# Values estimated by a neural network for real and hypothetical materials

Ho1 Ni1 Rh4 (#187) was studied in ML-r2SCAN meta-GGA (remark: 4f moments left out), where its energy by which FM order is favored over the best competing order equals 2 meV per magnetic atom. Aurivillius-phase CaBi2Nb2O9 was studied in ML-r2SCAN meta-GGA, where its heat of formation with spin-orbit effects included equals -2.4 eV/atom. Ti2Fe2Co2NaGa (P-4m2) was studied in ML-r2SCAN meta-GGA, where its Debye temperature TD equals 408 K. Within ML-r2SCAN meta-GGA, Al5 C6 Ti1 (#65) is found to have a second-order elastic constant C13 of 108 GPa. Ga2 N3 Zn1 (#194) was studied in ML-r2SCAN meta-GGA, where its second-order elastic constant C33 equals 288 GPa. Mn2 V9 (#12) was studied in ML-r2SCAN meta-GGA, where its transport spin polarization equals 3 %. A Li dopant on a Be site (Li_Be) in As6 Be5 P4 Sn4 (#1) (at the chemical potential limit most favorable to the defect) was studied in ML-r2SCAN+rVV10 with HSE06 band edges (remark: further charges may be stable), where its charge-state -1 formation energy (EF at the VB maximum) equals 1.1 eV. Within ML-r2SCAN meta-GGA, Pd6AuAl (P4/mmm) is found to have a Debye temperature TD of 250 K. Ru6 Sb1 V5 (#12) was studied in ML-r2SCAN meta-GGA, where its Pugh ratio (K/G) equals 2.2. Ni1 Si2 Y5 (#71) was studied in ML-r2SCAN meta-GGA, where its optical absorption per unit volume of a small spherical particle in water between 700 and 1350 nm equals 6.2 μm²/μm³. Within ML-r2SCAN+rVV10, As2 Se2 Te1 (#160) is found to have a predicted slope of the minimum direct gap vs. ln(V/V0) of 2.4 eV. ZrVBr4 (P2/c) was studied in ML-r2SCAN+U, where its specific heat at constant volume at 298 K equals 0.31 J/g·K.